# Predictions of a model fitted to DFT for materials that may not exist

Ca3TaBe6Ag3Te13 (Cc), T = 300 K by ML-r²SCAN+rVV10 -> off-diagonal contribution to lattice thermal conductivity in percent 31.3
Ba2ZnSbP (Cmc21), at 300 K by ML-r²SCAN+rVV10 -> off-diagonal contribution to lattice thermal conductivity in percent 4.4